glassy Ge0.49Sb0.2Te0.18Se0.13 was studied in ML-r2SCAN+rVV10 (remark: a learned potential made the glass), where its formation energy per atom equals 0.06 eV atom⁻¹. amorphous Al59Hf20Si15Ba6 oxynitride with 7% N was studied in ML-r2SCAN+rVV10 (remark: a learned potential made the glass), where its formation energy per atom equals -3.14 eV atom⁻¹.